Predictions of a model fitted to DFT for materials that may not exist (not calculations)

ZnHg2BS4 (I-4), (110) surface plane / ML-r2SCAN / surface formation energy: 0.23 J m-2
Pr2Ni2In (P4/mbm), (110) surface plane / ML-r2SCAN / surface formation energy: 1.15 J m-2